Estimated by a model fitted to DFT

[ML-predicted HSE06] zinc-blende BAs, 1NN complex of an empty B lattice site with the Ti-on-B substitution (remark: shallow levels aren't counted): transition level above valence band (0/-1) = 0.8 eV
[ML-estimated HSE06] zinc-blende InP, Zr_In-C_i complex (remark: shallow levels aren't counted): energy of the +2/+1 transition above the valence band top = 0.18 eV
[surrogate HSE06] zinc-blende ZnSe, nearest-neighbour configuration of the Cl_Se substitutional defect and Re substituting for Zn: pair binding energy for a Fermi level at the valence band's top = -0.66 eV
[ML-predicted HSE06] zinc-blende ZnTe, nearest-neighbour configuration of P at a site normally held by Te and Ge at a site normally held by Zn: binding energy of the complex formed via Ge_Zn(0) + P_Te(-1) → Ge_Zn–P_Te(-1) = 0.27 eV